Surrogate-model predictions

Within ML-estimated r2SCAN+rVV10, ScGe2 (001) (Cmcm) on top of NiSb (10-10) (P6_3/mmc) is found to have a work of separation of 1.41 J/m². Within ML-estimated r2SCAN+rVV10, P63/mmc Ti3SiC2(0001) on R32 Ni3S2(10-11) is found to have a work of separation of 3.9 J/m². P6/mmm YB2(10-11) on P21/c MoO2(010) was studied in ML-estimated r2SCAN+rVV10, where its work of separation equals 2.35 J/m². Within ML-estimated r2SCAN+rVV10, Ge2As2Te5 (0001) (P-3m1) on top of ZrO2 (100) (P4_2/nmc) is found to have a work of separation of 0.49 J/m².